## monoclinic Be2MgSbP [#11]
ML-r²SCAN+rVV10 results
elastic constant C44: 38 GPa

## trigonal GaTe3W3S4 [#156]
ML-r²SCAN+rVV10 results
σ_abs/V for a small spherical nanoparticle in water at λ = 400–700 nm: 6.1 μm²/μm³

## KCdBiBr6 [P312]
ML-r²SCAN+rVV10 shifted to the HSE06 gap results
predicted absorption onset relative to the band gap: 0.08 eV

## orthorhombic NbSbO4 [#60], calculated at 300 K
ML-r²SCAN results
thermal-conductivity-weighted median phonon lifetime: 2.6 ps

## Ba2RaCaSe4 [R-3c]
ML-r²SCAN+rVV10 and r²SCAN results
IR intensity summed over all modes: 1676 km/mol

## orthorhombic intermetallic Sr2ZnAu [#38]
ML-r²SCAN results
free-carrier plasma energy without interband screening: 4.1 eV

## OsPtBr6 [C2/c]
ML-r²SCAN+U+rVV10 results
spacing between the uppermost valence band and the next one of like spin: 0.01 eV

## tetragonal lithium barium zirconium fluoride (Li2BaZrF8) [#82]
ML-r²SCAN results
vibrational free energy at 100 K: 51 meV/atom